Estimated by a model fitted to DFT

monoclinic ZrO2 (space group P21/c), Ga-W pair (Ga_Zr–W_Zr) by ML-predicted HSE06 (remark: shallow levels aren't counted) => donor level (+/0) above E_v 3.24 eV
baddeleyite-type HfO2, Nb-C pair (Nb_Hf–C_i) by ML-estimated HSE06 (remark: shallow levels aren't counted) => triple acceptor level (2-/3-) below E_c 0.65 eV
wurtzite GaN, Nb-Sn pair (Nb_Ga–Sn_Ga) by surrogate HSE06 => binding energy ((Nb_Ga-Sn_Ga)^{+} from Nb_Ga^{0} + Sn_Ga^{+}, energy cost of separating the pair) 0.11 eV
4H-SiC (space group P63mc), Re diffusing interstitially, q=+2 by ML-estimated HSE06 => migration barrier 2.77 eV